Provenance: each value below was estimated by a machine-learned model emulating the named method, and none was calculated or measured. Some random noise has been added.

Question: For Rh(001) deposited over 7.1e14 N atoms per square centimetre on β-gallia-type Ga2O3(100) (remark: this method failed a lab check: a work of adhesion's change between two substrates), what is the work of separation in ML-estimated r2SCAN+rVV10? Answer: 0.6 J/m².
According to ML-estimated r2SCAN+rVV10, the work of separation for an overlayer of Rh(001) on orthorhombic perovskite-type LaScO3(100) with 1/2 ML of B at the buried interface (remark: this method failed a lab check: a work of adhesion's change between two substrates) equals about 1.6 J/m2.
The ML-estimated r2SCAN+rVV10 data give the relaxed interfacial work of separation for Ag(111) bonded to SrO-ended SrTiO3(001) (cubic perovskite structure) with 5.5 atoms of C per square nanometre in between (remark: this method failed a lab check: a work of adhesion's change between two substrates) as 1.4 J/m².
Using ML-estimated HSE06, we find that the defect-pair binding energy for a defect pair in Ge (Fd-3m) with Bi at a site normally held by Ge next to an interstitial Al atom (remark: all defects neutral) is about 0.33 eV.
